ML-r²SCAN shifted to the HSE06 gap+SOC gives At2 Ca1 in P3̄m1 a real part of the complex refractive index at 589 nm of 2.24.